Machine-learning estimates, not calculations

Task: estimate the estimated HSE result for an As-for-Zn substitution next to an Y-for-Ga substitution in IGZO [#10] (an ordered alloy) (remark: shallow levels aren't counted).
Answer: (2+/+) level relative to the valence band maximum 1.79 eV